# Predictions of a model fitted to DFT for known or invented materials

ML-r2SCAN gives neutral Vac_P in BaCs2O7P2 in P21/c (P-rich conditions) an unrelaxed defect formation energy of 16.7 eV.

ML-r2SCAN gives neutral Vac_Mn in MnRh3 in P63/mmc (Mn-rich conditions) an unrelaxed defect formation energy of 2.67 eV.

ML-r²SCAN+rVV10 gives neutral Vac_Ti in Hf2Te4Ti in Pm (Ti-rich conditions) an unrelaxed defect formation energy of 1.26 eV.

ML-r2SCAN predicts that neutral Vac_Ba in BaO3Ti in Imma (Ba-rich conditions) has an unrelaxed defect formation energy of 10.5 eV.